Properties predicted by machine learning for possibly hypothetical materials (not simulated directly)

When Hf6Mg2Ta19C18 in R-3m is calculated with ML-r2SCAN, quasi-harmonic to first order, the r²SCAN orientation-averaged coefficient of linear thermal expansion at 300 K is 5.1 ppm/K.
We ran ML-r2SCAN, quasi-harmonic to first order on Ag2S2O5 in #11 and found that its r²SCAN orientation-averaged coefficient of linear thermal expansion at 300 K is 22.4 ppm/K.
We ran ML-r2SCAN, quasi-harmonic to first order on RuLa2PN in #129 and found that its r²SCAN orientation-averaged coefficient of linear thermal expansion at 300 K is 9.1 ppm/K.
When AgCoV3Hf2 in #5 is calculated with ML-r2SCAN, the mean linear CTE at 300 K is 8.9 ppm/K.